Machine-learning estimates, not calculations

Within ML-estimated HSE06, Ta substituting for Al next to an Y_Al substitution in wurtzite AlN is found to have an equilibrium binding energy at the valence band's top of -0.01 eV.

La on the Y sublattice in the first coordination shell of the Si-on-Y substitution in cubic Y2O3 (Ia-3) was studied in surrogate HSE06, where its stabilization energy of the pair in La_Y(0) + Si_Y(-2) → La_Y–Si_Y(-2) equals 0.26 eV.

Within ML-predicted HSE06, the Hf_O-Ti_Hf pair in HfO2 (Pca21) is found to have a charge-conserving binding energy for Hf_O(-1) + Ti_Hf(-2) → Hf_O–Ti_Hf(-3) of 1.03 eV.

Within estimated r2SCAN, Sb in interstitial configuration [+1] in Al2O3 (C2/m) (θ-phase) is found to have a hopping barrier for long-range diffusion of 0.53 eV.

Within ML-estimated HSE06, the V_As-V_As pair in CuAu-I ordered InGaAs2 (an ordered alloy) (remark: shallow levels aren't counted) is found to have a position of the +1/0 level above the VBM of 0.55 eV.

Within ML-HSE06, a single Ti atom replacing Ce with a single Be atom replacing Ce as its nearest neighbour in ceria (CeO2) is found to have a neutral binding energy of 0.71 eV.

Within surrogate r2SCAN, the 0 state of the Mo interstitial in zinc-blende ZnTe is found to have an energy barrier for diffusion (excluding formation) of 0.75 eV.

A nearest-neighbor pair of an extra, interstitial C atom and B at a Ga site in monoclinic Ga2O3 was studied in ML-estimated HSE06 (remark: shallow levels aren't counted), where its transition level for +3/+2 relative to the VBM equals 0.37 eV.

Within surrogate HSE06, Al on B's site next to Ga on B's site in c-BN is found to have a pair binding energy for a Fermi level at mid-gap of -0.3 eV.

Within ML-estimated HSE06, a nearest-neighbor pair of a Mo_Zn substitution and germanium replacing a zinc atom in cubic ZnS (remark: shallow levels aren't counted) is found to have a transition level above valence band (+2/+1) of 1.51 eV.

Cl on Se's site next to Sn on W's site in 2H-WSe2 was studied in estimated HSE06, where its binding energy (Fermi level at mid-gap) equals 1.35 eV.

A H_i interstitial beside indium in place of one gallium atom in zinc-blende GaP was studied in estimated HSE06, where its binding energy, neutral complex from neutral partners equals 0.02 eV.